Neural-network predictions for known or invented materials

* marcasite-type NiSb2(010) grown on γ-Li3PO4(100): ML-r2SCAN+rVV10 interface dipole 0.37 eV
* cubic TiIr3(110) grown on hexagonal ZnO(10-10): ML-r2SCAN+rVV10 interface dipole -0.23 eV